Calculated results with some random noise added

compound & space group & system & functional & remark & result \\
\hline
wurtzite AlN & - & nearest-neighbor pair of Zr on the Al site and a Sc_Al substitution & approximate HSE06 & - & location of ε(0/-1) above the valence band edge 4.75 eV \\
alpha-Al2O3 & R-3c & Ga_Al-Ti_Al complex & approximate HSE06 & - & neutral-state association energy -0.04 eV \\
h-BN & P63/mmc & Mg on the B sublattice and a single B atom replacing N side by side & approximate HSE06 & B_N–Mg_B(-3) has rearranged away from the named sites; B_N–Mg_B(-3) may not be converged & transition level for -1/-3 relative to the VBM 5.14 eV \\
ZB GaAs & - & 1NN complex of the H_i defect with a single In atom replacing Ga & approximate HSE06 & - & energy gain upon In_Ga(0) + H_i(-1) → In_Ga–H_i(-1) 0.47 eV \\
monoclinic ZrO2 & P21/c & complex of a C atom occupying an O site and substitutional Ca on the Zr sublattice & approximate HSE06 & the host may rearrange around C_O–Ca_Zr(+2); the host may rearrange around C_O(+4) & fixed-charge binding energy for C_O(+4) + Ca_Zr(-2) → C_O–Ca_Zr(+2) 1.96 eV \\
Hf0.5Zr0.5O2 in hafnia's polar orthorhombic form, with Hf and Zr in alternate (001) planes & - & nearest-neighbour configuration of the Sr-on-Hf substitution and N substituting for O & approximate HSE06 & the host may rearrange around N_O–Sr_Hf(+3) & transition level above valence band (+3/+2) 0.88 eV \\
wurtzite GaN & P63mc & S_N-Zn_Ga pair & approximate HSE06 & - & binding energy, neutral complex from neutral partners 4.03 eV \\
monoclinic HfO2 & - & nearest-neighbor pair of a fluorine interstitial and lanthanum at a hafnium site & approximate HSE06 & the host may rearrange around La_Hf–F_i(0) & ε(0/-2) referenced to the valence band edge 1.4 eV \\
alpha-quartz GeO2 & - & Hf_Ge substitutional defect adjacent to the P-on-Ge substitution & approximate HSE06 & the host may rearrange around Hf_Ge–P_Ge(-1) & +1/-1 level, VBM-referenced 5.46 eV \\
rhombohedral LaAlO3 & R-3c & nearest-neighbor pair of silicon in place of one aluminum atom and hafnium substituting for aluminum & approximate HSE06 & - & binding energy for Hf_Al(+1) + Si_Al(+1) → Hf_Al–Si_Al(+2) 0.06 eV \\
2H-MoS2 & - & nearest-neighbor pair of a vacant S site and substitutional F on the S sublattice & approximate HSE06 & F_S–v_S(+1) has its parts in two layers & complex binding energy, F_S(+1) + v_S(0) → F_S–v_S(+1) 0.2 eV \\
α-quartz SiO2 & - & Pd interstitial in charge state 0 & approximate HSE06 & - & migration barrier (along [0 0 1]) 0.48 eV \\
4H-SiC & - & complex of Ga in place of one Si atom and Sc on the Si site & approximate HSE06 & - & Fermi-level-dependent binding energy at the conduction band's bottom -0.75 eV \\
Cu2O & Pn-3m & In migration by the interstitial mechanism, cuprite, charge +1 & approximate HSE06 & - & migration barrier (in all three dimensions) 1.03 eV \\
beta-Ga2O3 & C2/m & complex of an Al atom occupying a Ga site and Ge on the Ga site & approximate HSE06 & - & complex binding energy for total charge +1 0.29 eV \\
tetragonal rutile SnO2 & - & Al on Sn's site next to In on Sn's site & approximate HSE06 & the host may rearrange around Al_Sn–In_Sn(+1) & transition level for +1/0 relative to the VBM 0.3 eV \\
diamond cubic Si & Fd-3m & nearest-neighbour configuration of the Se-on-Si substitution and a single S atom replacing Si & approximate HSE06 & - & binding energy for S_Si(+1) + Se_Si(+1) → S_Si–Se_Si(+2) 1.96 eV \\
InGaZnO4 & P2/m & interstitial Au atoms carrying total charge +1, ordered crystalline & approximate r2SCAN & r2SCAN's barrier changed by +0.31 eV from the smaller supercell to the larger, so it may not be converged in the cell's size & migration barrier (along [0 1 0]) 0.96 eV \\
InP & F-43m & N_P + V_P complex in the -1 charge state, zinc-blende & approximate HSE06 & - & migration energy (in all three dimensions) 2 eV \\
zinc-blende ZnSe & - & vacant Zn site beside In substituting for Zn & approximate HSE06 & the host may rearrange around In_Zn–v_Zn(+1); the host may rearrange around v_Zn(+1) & binding energy with the Fermi level at the valence band's top 0.01 eV \\